ML-r²SCAN predicts that monoclinic Na5NpO5 (#12) has an electron effective mass of 11.2 electron masses.
ML-r²SCAN gives BiGaSe (P21/c) an electron effective mass of 0.257 electron masses.
ML-r2SCAN+U gives orthorhombic Na2VO(SO4)2 (#19) an electron effective mass of 14.5 electron masses.
ML-r2SCAN+U gives triclinic Sr3GdCr2Mo2O12 (#1) an electron effective mass of 2.33 electron masses.
ML-r2SCAN+rVV10 gives monoclinic C7H6Br2N4Zn (#14) an electron effective mass of 7.5 electron masses.
ML-r2SCAN+rVV10 gives Ag3ScF6 (P21/c) an electron effective mass of 0.57 electron masses.
ML-r2SCAN+rVV10 gives monoclinic InNbMoO7 (#11) an electron effective mass of 1.67 electron masses.
ML-r²SCAN gives triclinic Li2W2O7 (#2) an electron effective mass of 6.9 electron masses.